These calculated values have been blurred a little, so none is exact.

Evaluating the interfacial segregation energy relative to bulk Al0.5Ga0.5As for oxygen occupying the arsenic site at the boundary between the Al0.5Ga0.5As layer and the underlying GaAs(001) (1.56×10¹⁴ per cm²) with approximate HSE06 gives 0.0 eV.
The table lists the approximate r2SCAN interfacial segregation energy relative to bulk In0.25Ga0.75N for the In0.25Ga0.75N/GaN(0001) heterojunction with an interfacial Cl interstitial (2.85×10¹⁴ per cm²) as about -0.33 eV.
Evaluating the interfacial segregation energy relative to bulk GaAs for Al_Ga or Al_In at the In0.5Ga0.5P/GaAs(001) interface (0.78×10¹⁴ per cm²) with approximate r2SCAN gives about -0.1 eV.
The interfacial segregation energy relative to bulk In0.5Al0.5As for bismuth occupying the arsenic site at the boundary between the In0.5Al0.5As layer and the underlying In0.5Ga0.5As(001) (0.72×10¹⁴ per cm²), according to approximate r2SCAN, is about -0.21 eV.
Property: energy change on moving the impurity from bulk silicon to the interface; system: lead occupying the silicon site at the interface of GaP grown on (001)-oriented silicon (1.69×10¹⁴ per cm²); approximate r2SCAN value: -0.1 eV.
We report the approximate r2SCAN energy change on moving the impurity from bulk silicon to the interface for the Si0.5Ge0.5/Si(001) heterostructure with an interfacial Ge or Si atom replaced by As (0.84×10¹⁴ per cm²) (remark: the alloy is an ordered stand-in) as about 0.01 eV.
The approximate r2SCAN value of the interfacial segregation energy relative to bulk Si0.75Ge0.25 for the Si0.75Ge0.25/Si(001) heterostructure with an interfacial Ge or Si atom replaced by Mg (0.84×10¹⁴ per cm²) (remark: the alloy is an ordered stand-in) is 0.13 eV.
The approximate r2SCAN number for the interfacial segregation energy relative to bulk InP of the In0.5Al0.5As/InP(001) heterojunction with an interfacial Cu interstitial (1.43×10¹⁴ per cm²) is 0.02 eV.
In approximate r2SCAN, the energy change on moving the impurity from bulk silicon to the interface associated with Bi_Ge or Bi_Si at the Ge/Si(001) interface (1.69×10¹⁴ per cm²) is about 0.00 eV.
Question: For sulfur replacing germanium or silicon at the interface of Si0.5Ge0.5 grown on (001)-oriented germanium (1.55×10¹⁴ per cm²) (remark: the alloy is an ordered stand-in), what is the energy change on moving the impurity from bulk germanium to the interface in approximate HSE06? Answer: about -0.2 eV.
The energy change on moving the impurity from bulk silicon to the interface that approximate r2SCAN assigns to O_i at the Si0.75Ge0.25/Si(001) heterointerface (1.69×10¹⁴ per cm²) (remark: the alloy is an ordered stand-in; a nearly equal site gives another shift) is -0.04 eV.
Checked the approximate r2SCAN interfacial segregation energy relative to bulk Al0.25Ga0.75As for Be in place of Al or Ga at the interface of Al0.25Ga0.75As on GaAs(001) (1.56×10¹⁴ per cm²) and got about -0.15 eV.
Applied to P_Ge or P_Si at the Ge/Si(111) interface (1.95×10¹⁴ per cm²), approximate HSE06 gives the energy change on moving the impurity from bulk silicon to the interface as 0.0 eV.
The entry for the Si0.5Ge0.5/Si(001) heterostructure with an interfacial Ge or Si atom replaced by Te (1.69×10¹⁴ per cm²) (remark: the alloy is an ordered stand-in) records the approximate r2SCAN energy change on moving the impurity from bulk silicon to the interface as about -0.02 eV.
In the case of In substituting for Ge or Si at the Si/Si0.75Ge0.25(001) interface (1.66×10¹⁴ per cm²) (remark: the alloy is an ordered stand-in), the interfacial segregation energy relative to bulk Si0.75Ge0.25 from approximate r2SCAN is about -0.09 eV.
Property: interfacial segregation energy relative to bulk In0.5Al0.5As; system: the In0.5Al0.5As/In0.5Ga0.5As(001) heterojunction with an interfacial H interstitial (1.44×10¹⁴ per cm²); approximate r2SCAN value: -0.25 eV.
